Rough figures, taken from calculations and perturbed at random.

Turning to a complex of an oxygen interstitial defect and a fluorine interstitial defect in germanium-I, the approximate HSE Eb (EF at the CBM, positive = bound) amounts to 0.6 eV.
Approximate HSE Eb (neutral defects, positive = bound) for La on Zr's site next to Ti on Hf's site in HfZrO4 (Pc, an ordered alloy): about 0.5 eV.
Within the approximate HSE approximation, the metastable transition level ε(5+/4+) measured down from the CBM for a complex of an oxygen vacancy and carbon at the oxygen position in monoclinic hafnium oxide (No. 14) takes the value about 3.9 eV.
The approximate HSE partitioning energy (bulk Ge minus bulk Si₀.₂₅Ge₀.₇₅) for the Ge/Si₀.₂₅Ge₀.₇₅(001) heterojunction with an interfacial Ge or Si atom replaced by Bi (sheet concentration of 1.59×10¹⁴ atoms/cm²) (remark: the alloy is an ordered stand-in) is about -0.11 eV.
For Ta on Hf's site next to Zr on Hf's site in HfO2 (Pca21) (remark: some electrons of Ta_Hf–Zr_Hf(-5) may be the host's own; Ta_Hf–Zr_Hf(-5) may not be converged; some electrons of Ta_Hf(-5) may be the host's own; Ta_Hf(-5) may not be converged), the Eb (EF at the CBM, positive = bound) at the approximate HSE level of theory is -0.31 eV.
The short answer is that the approximate r2SCAN+rVV10 with HSE06 band edges CBO (top layer relative to the bottom layer) for SnS2 on SbI3 is about -0.81 eV.
Turning to the As-doped a-Ti₀.₅₀Si₀.₅₀/Si contact (wide-cell sample 2, dopant on Si site 3 in plane 5, with 4 Si neighbors), the approximate HSE06 + spin-orbit coupling ΔΦBn amounts to about -0.53 eV.
Question: For the crystalline HfZr/ZrO₂ interface, interfacial oxygen 4.5 nm⁻² (remark: a learned potential made the glass), what is the W_sep (unrelaxed) in approximate r²SCAN? Answer: about 3.96 J/m2.
